Approximate values from a learned model for possibly hypothetical materials

When hexagonal Cu3Ta4S8 in P63mc, no. 186 is calculated with ML-r²SCAN, the permittivity at 633 nm (ε1) is 12.9.
We ran ML-r²SCAN on monoclinic Li3Nb4GaCo in Cm, no. 8 and found that its permittivity at 633 nm (ε1) is 0.1.
When tetragonal Sr2PdAu7 in P-4m2, no. 115 is calculated with ML-r²SCAN, the permittivity at 633 nm (ε1) is -4.0.
We ran ML-r2SCAN+rVV10 on AlTi2Se4 in R-3m and found that its permittivity at 633 nm (ε1) is 6.2.